Every entry in this file is a machine-learned estimate of what the listed functional would return, not a calculated or measured result. Some random noise has been added.

For the Fe(110)-on-TiN(001) (rock salt structure) interface carrying F at a dose of 3.7e14 cm^-2 (remark: this method has passed no lab check, and failed one on pairs that react), ML-predicted r2SCAN+rVV10 gives the work of adhesion (energy per area to part the interface into relaxed surfaces, leaving the impurity where the energy is lower) as 1.0 J/m2.
Method: ML-predicted r2SCAN; property: energy of segregation (dopant at the optimal interface site minus dopant in the semiconductor); structure: an interstitial Ru atom at the interface between ScIr (relaxed from COD 1537629) and Si(110) (remark: an idealized interface); value: -1.9 eV.
Going by ML-predicted r2SCAN, the best-site segregation energy (interface minus semiconductor interior) for Te at a site normally held by Si at the boundary between Si(111) and a film of Sc5Si3 (remark: an idealized interface) should be about -2.2 eV.
Within the ML-predicted r2SCAN approximation, the segregation energy (dopant energy at the best interface site minus that inside the semiconductor) for Te on the Si sublattice at the plane of contact between NiSb and Si(001) (remark: an idealized interface) takes the value -1.92 eV.
In the ML-predicted HSE06 description of SiGe, ordered as zinc blende (the real alloy is random) containing Cr substituting for Si and Sn substituting for Ge as nearest neighbours (remark: all defects neutral), the defect-defect binding energy is 0.4 eV.
The ML-predicted HSE06 prediction for the complex binding energy (sum of the two neutral formation energies minus that of the neutral pair) of a defect pair in BeO (P63mc) with the Mo-on-Be substitution next to a single Ti interstitial is 1.09 eV.
Entry for Si-ended V3Si(111) (A15 structure) covered first with 7.1 O atoms per square nanometre and then with TiN(001) (remark: not checked against measurements): ML-predicted r2SCAN relaxed work of separation = 1.0 J/m².
Question: For monolayer WS2 containing an added Hf atom on top of the layer and the C-on-S substitution as nearest neighbours (remark: all defects neutral), what is the pairwise binding energy in ML-predicted HSE06? Answer: 2.8 eV.
For B on the Si sublattice at the Si(001) face beneath a layer of HfGe (FeB type) (remark: an idealized interface), ML-predicted r2SCAN gives the bulk-to-interface segregation energy as -1.2 eV.
The ML-predicted r2SCAN value of the work of separation (relaxed, with the impurity staying on whichever surface gives the lower energy) for Al(001)/Al2O3(0001) (corundum structure) with 5.1e14 Cr atoms per square centimetre between film and substrate (remark: not checked against measurements) is 1.2 J/m2.
For an extra Al atom on the monolayer with the Co adatom as its nearest neighbour in monolayer MoTe2, the ML-predicted HSE06 binding energy (neutral pair relative to its separate neutral parts, positive if bound) is 2.2 eV.
